Estimated by a model fitted to DFT

ML-estimated r²SCAN+rVV10 run on film of Sc2C(0001) on AlB2(0001) finished: ideal work of separation (W_sep) = 4.2 J/m2
ML-estimated r²SCAN+rVV10 run on film of Hf5Te4(110) on NbB(001) finished: ideal work of separation (W_sep) = 2.1 J/m2
ML-estimated r²SCAN+rVV10 run on film of NbSe2(0001) on Sr3As4(010) (remark: this method failed a lab check: work of separation) finished: ideal work of separation (W_sep) = 0.8 J/m2
ML-estimated r²SCAN+rVV10 run on film of cubic TaN(100) on SrO2(001) (remark: this method failed a lab check: work of separation) finished: ideal work of separation (W_sep) = 2.3 J/m2
ML-estimated r²SCAN+rVV10 run on film of PrOCl(001) on BaGeO3(001) finished: ideal work of separation (W_sep) = 0.3 J/m2
ML-estimated r²SCAN+rVV10 run on film of HfB2(0001) on YAlO3(001) (remark: this method failed a lab check: work of separation) finished: ideal work of separation (W_sep) = 2.4 J/m2
ML-estimated r²SCAN+rVV10 run on film of HfTe5(010) on Fe(110) finished: ideal work of separation (W_sep) = 1.5 J/m2
ML-estimated r²SCAN+rVV10 run on film of YMg(110) on AlP(110) (remark: this method failed a lab check: work of separation) finished: ideal work of separation (W_sep) = 2.2 J/m2
ML-estimated r²SCAN+rVV10 run on film of TiRe(100) on IrGe4(10-11) finished: ideal work of separation (W_sep) = 4.3 J/m2
ML-estimated r²SCAN+rVV10 run on film of Ta4N5(001) on TaMoN(001) finished: ideal work of separation (W_sep) = 1.9 J/m2
ML-estimated r²SCAN+rVV10 run on film of SrGa4(112) on CaSe(100) (remark: this method failed a lab check: work of separation) finished: ideal work of separation (W_sep) = 0.7 J/m2
ML-estimated r²SCAN+rVV10 run on film of MoP(10-10) on MgO(100) (remark: this method failed a lab check: work of separation) finished: ideal work of separation (W_sep) = 0.6 J/m2